crystal & method & remark & work of separation [J/m²] \\
\hline
RuAl(100) (Pm$\bar{3}$m)/CdZnTe$_2$(112) (P$\bar{4}$m2) [zincblende (110)] junction & ML-r²SCAN+rVV10 & this method failed a lab check & 2.77 \\
Ta$_2$AlC(0001) (P6$_3$/mmc)/Ba$_2$TiO$_4$(10$\bar{1}$) (P2$_1$/c) junction & ML-r²SCAN+rVV10 & this method failed a lab check & 1.70 \\